Approximate values: calculated results with some random noise added.

Based on approximate DFT-HSE06, the barrier to long-range migration in three dimensions for manganese diffusing interstitially in bixbyite scandium sesquioxide (+2 charge state, unpaired electrons: 5) is estimated at 1.02 eV.
According to approximate DFT-HSE06, the complex binding energy for neutral pair from neutral constituents (> 0 is attractive) for a defect pair of aluminum incorporated on the zinc sublattice and aluminum incorporated on the zinc sublattice in zinc telluride equals 0.71 eV.
For Li as an interstitial at the interface of GaP on Si(001) (1.69×10¹⁴ per cm²), we find the approximate DFT-HSE06 energy of segregation from the silicon interior to the interface to be -0.04 eV.
[approximate DFT-HSE06] The complex binding energy for neutral pair from neutral constituents (> 0 is attractive) for a defect pair of a vacant aluminum site and a hydrogen interstitial defect in theta-aluminum(III) oxide is 6.8 eV.
The approximate DFT-HSE06 number for the charge-state transition level (3+/2+) referenced to the VBM of a defect pair of nitrogen incorporated on the oxygen sublattice and strontium incorporated on the hafnium sublattice in polar orthorhombic hafnium(IV) oxide (Pca2_1, #29) (remark: the host may rearrange around N_O–Sr_Hf(+3)) is about 1.4 eV.
For the work of interfacial separation for a cubic CoCr2O4 (100)/tetragonal LaCuOS (001) junction, the approximate r²SCAN+rVV10 value is 1.46 J/m2.
In this work, the charge-state transition level (0/−) under the CBM for a defect pair of lanthanum incorporated on the aluminum sublattice and zinc incorporated on the aluminum sublattice in corundum (aluminum(III) oxide) at the approximate DFT-HSE06 level is 6.78 eV.
In the case of diffusion of the B_La-Va_La complex in hexagonal lanthanum sesquioxide (-3 charge state), the migration energy barrier Em parallel to the (0 0 1) plane from approximate DFT-HSE06 is 1.33 eV.
If approximate DFT-HSE06 is used for C on N's site next to Mg on Al's site in wurtzite AlN (P63mc), the resulting complex binding energy for C_N (q = 0) + Mg_Al (q = -1) → (C_N–Mg_Al) (q = -1) (> 0 is attractive) is 0.5 eV.
For a SrxPb1−xHfO3 (x = 0.5)/PbZrO3 heterostructure (substrate: PbZrO3(001)) (remark: this method failed a lab check: barrier for electrons), the conduction band discontinuity ΔEc (positive if higher in PbZrO3) expected from approximate dielectric-dependent hybrid + spin-orbit coupling is -0.81 eV.
